Estimated by a model fitted to DFT

When P6/mmm TaB2(0001) on Pm-3m BaMoO3(110) is calculated with ML-estimated r2SCAN+rVV10, the interface separation energy is 2.7 J/m2.
When a tetragonal TiAl(101)/tetragonal BaTiO₃(100) stack is calculated with ML-estimated r2SCAN+rVV10 (remark: this method failed a lab check: work of separation), the interface separation energy is 2.2 J/m2.
When a tetragonal RuIn₃(001)/monoclinic Zn₃Mo₂O₉(101) stack is calculated with ML-estimated r2SCAN+rVV10, the interface separation energy is 1 J/m2.
We ran ML-estimated r2SCAN+rVV10 on an orthorhombic ThSe₂(101)/benitoite-type BaTiSi₃O₉(0001) stack and found that its interface separation energy is 1.1 J/m2.
When a monoclinic TiO(20-1)/hexagonal LaGa₂(10-12) stack is calculated with ML-estimated r2SCAN+rVV10, the interface separation energy is 1.6 J/m2.
We ran ML-estimated r2SCAN+rVV10 on a tetragonal V₃B₂(100)/hexagonal InN(11-20) stack (remark: this method failed a lab check: work of separation) and found that its interface separation energy is 4.2 J/m2.
When a trirutile MgSb₂O₆(100)/rhombohedral AgInO₂(01-12) stack is calculated with ML-estimated r2SCAN+rVV10, the interface separation energy is 1 J/m2.
When a cubic FeRh(111)/trigonal IrGe₄(0001) stack is calculated with ML-estimated r2SCAN+rVV10, the interface separation energy is 3.3 J/m2.
When a cubic SrHg(100)/hexagonal NbN(10-12) stack is calculated with ML-estimated r2SCAN+rVV10, the interface separation energy is 2.2 J/m2.
We ran ML-estimated r2SCAN+rVV10 on the Cr(110)/anti-CdI2-type Nb₂C(01−12) interface (remark: this method has passed no lab check, and failed one on pairs that react) and found that its work of interfacial separation per unit area is 3.6 J/m2.
We ran ML-estimated r2SCAN+rVV10 on a cubic AuZn(100)/monoclinic As₂S₃(010) stack (remark: this method failed a lab check: work of separation) and found that its interface separation energy is 0.7 J/m2.
When Ba(110) on Si-ended Mo3Si(110) (A15 structure) is calculated with ML-estimated r2SCAN+rVV10 (remark: this method has passed no lab check, and failed one on pairs that react), the work of interfacial separation per unit area is 2.1 J/m2.
When a NaCl-type TmN(100)/trigonal MgBr₂(0001) stack is calculated with ML-estimated r2SCAN+rVV10, the interface separation energy is 0.3 J/m2.
When Fm-3m Ir(111) on Pnma CaTiO3(010) is calculated with ML-estimated r2SCAN+rVV10 (remark: this method failed a lab check: work of separation), the interface separation energy is 1.5 J/m2.
When a cubic ZrC(100)/cubic Mg₂Si(110) stack is calculated with ML-estimated r2SCAN+rVV10 (remark: this method failed a lab check: work of separation), the interface separation energy is 1.6 J/m2.
When a rhombohedral NiS(11-20)/orthorhombic ScGe(001) stack is calculated with ML-estimated r2SCAN+rVV10, the interface separation energy is 2.1 J/m2.
We ran ML-estimated r2SCAN+rVV10 on a pyrochlore Gd₂Ti₂O₇(110)/cubic Cs₂PtCl₆(110) stack and found that its interface separation energy is 0.5 J/m2.
When C2/m Ti8Se3(001) on Fm-3m Al(110) is calculated with ML-estimated r2SCAN+rVV10, the interface separation energy is 2.4 J/m2.
We ran ML-estimated r2SCAN+rVV10 on a hexagonal Zr₅Si₃(10-10)/cubic PbTiO₃(110) stack (remark: this method failed a lab check: work of separation) and found that its interface separation energy is 3.2 J/m2.
When an antifluorite K₂Te(110)/cubic CaS(100) stack is calculated with ML-estimated r2SCAN+rVV10, the interface separation energy is 0.4 J/m2.
We ran ML-estimated r2SCAN+rVV10 on Pm-3m CsBr(110) on R-3m CaCN2(11-20) and found that its interface separation energy is 0.6 J/m2.
We ran ML-estimated r2SCAN+rVV10 on a NiAs-type RhTe(10-10)/tetragonal TiAl₃(112) stack and found that its interface separation energy is 1.8 J/m2.
We ran ML-estimated r2SCAN+rVV10 on a mullite-type Bi₂Al₄O₉(100)/orthorhombic BaZnF₄(010) stack and found that its interface separation energy is 0.6 J/m2.
We ran ML-estimated r2SCAN+rVV10 on a δ-TaNi₃(001)/B2 ThTe(110) stack and found that its interface separation energy is 2.9 J/m2.